Estimated by a model fitted to DFT

{"formula": "P6/mmm YB2(10-11)/Pnnm PtGe2(110) interface", "xc": "ML-predicted r²SCAN+rVV10", "work of separation [J/m²]": 2.36}
{"formula": "P6_422 TaSi2(10-11)/Pm-3m YAg(100) interface", "xc": "ML-predicted r²SCAN+rVV10", "work of separation [J/m²]": 3.29}
{"formula": "R-3m PtTe(0001)/Pnma NiGe(011) interface", "xc": "ML-predicted r²SCAN+rVV10", "work of separation [J/m²]": 0.94}
{"formula": "P-4m2 CdZnTe2(112) [zincblende (110)] on F-43m AlSb(110)", "xc": "ML-predicted r²SCAN+rVV10", "work of separation [J/m²]": 1.17}
{"formula": "C2/m Ni3Sn4(100) on Cmcm Ta3N5(001)", "xc": "ML-predicted r²SCAN+rVV10", "remark": "this method failed a lab check: work of separation", "work of separation [J/m²]": 2.22}
{"formula": "I4/mmm Pt2Si(101)/P6_3/mmc Ti2GaC(0001) interface", "xc": "ML-predicted r²SCAN+rVV10", "work of separation [J/m²]": 4.43}
{"formula": "Pm-3m Ca3BiN(110)/P-4m2 AlGaAs2(112) [zincblende (110)] interface", "xc": "ML-predicted r²SCAN+rVV10", "work of separation [J/m²]": 0.81}
{"formula": "Nb(110)/MgSiN2(100) stack", "xc": "ML-predicted r²SCAN+rVV10", "remark": "this method failed its lab check", "work of separation [J/m²]": 2.63}
{"formula": "I41/amd Mo2N(001) on I-42m Cu2HgSiTe4(001)", "xc": "ML-predicted r²SCAN+rVV10", "remark": "this method failed a lab check: work of separation", "work of separation [J/m²]": 2.15}
{"formula": "P6/mmm LaGa2(10-11)/P-6m2 WN(10-10) interface", "xc": "ML-predicted r²SCAN+rVV10", "work of separation [J/m²]": 1.85}
{"formula": "Fd-3m LiGa(110)/P6_3mc CdSe(11-20) interface", "xc": "ML-predicted r²SCAN+rVV10", "remark": "this method failed a lab check: work of separation", "work of separation [J/m²]": 0.97}
{"formula": "P-6m2 MoP(10-11)/I4/mmm In(110) interface", "xc": "ML-predicted r²SCAN+rVV10", "work of separation [J/m²]": 2.37}
{"formula": "Pm-3m TbMg(100)/I4/mmm Sr2ZnN2(001) interface", "xc": "ML-predicted r²SCAN+rVV10", "remark": "this method failed a lab check: work of separation", "work of separation [J/m²]": 2.2}
{"formula": "Cmcm YGe3(010) on P6/mmm YSi2(10-10)", "xc": "ML-predicted r²SCAN+rVV10", "work of separation [J/m²]": 2.16}
{"formula": "I4/mcm Ta2Si(101)/Fm-3m LaS(100) interface", "xc": "ML-predicted r²SCAN+rVV10", "work of separation [J/m²]": 2.16}
{"formula": "Pd(111)/ThO2(110) stack", "xc": "ML-predicted r²SCAN+rVV10", "remark": "this method failed a lab check: a work of adhesion's change between two substrates", "work of separation [J/m²]": 1.38}
{"formula": "Fdd2 Ba3P4(110) on R3m BaTiO3(11-20)", "xc": "ML-predicted r²SCAN+rVV10", "work of separation [J/m²]": 1.01}
{"formula": "P-6m2 MoP(10-10) on P4/nmm ZrS(001)", "xc": "ML-predicted r²SCAN+rVV10", "work of separation [J/m²]": 1.72}
{"formula": "Pm-3m TmTl(110) on P-3m1 Ta2C(01-11)", "xc": "ML-predicted r²SCAN+rVV10", "work of separation [J/m²]": 2.64}
{"formula": "R-3m CaCN2(01-12)/Pm-3m KHgF3(110) interface", "xc": "ML-predicted r²SCAN+rVV10", "work of separation [J/m²]": 1.11}
{"formula": "Pnma ZrPtGe(001)/F-43m AlP(111)A interface", "xc": "ML-predicted r²SCAN+rVV10", "remark": "this method failed a lab check: work of separation", "work of separation [J/m²]": 2.59}
{"formula": "Pm-3m YbHg(110)/Imma BaPbO3(001) interface", "xc": "ML-predicted r²SCAN+rVV10", "remark": "this method failed a lab check: work of separation", "work of separation [J/m²]": 3.79}
{"formula": "Im-3m Ta(100) on P63/mmc Ti(0001)", "xc": "ML-predicted r²SCAN+rVV10", "work of separation [J/m²]": 4.34}
{"formula": "P-62m Pd2Si(0001)/Cmcm CaAg(001) interface", "xc": "ML-predicted r²SCAN+rVV10", "work of separation [J/m²]": 2.28}